# Properties predicted by machine learning for possibly hypothetical materials (not calculations)

We ran ML-r2SCAN+U on BiMn2O2(AsO4) (space group Pnma) and found that its second-order elastic constant C11 is 119 GPa.
We ran ML-r2SCAN+rVV10 on Bi2O3F (space group #38) and found that its second-order elastic constant C11 is 166 GPa.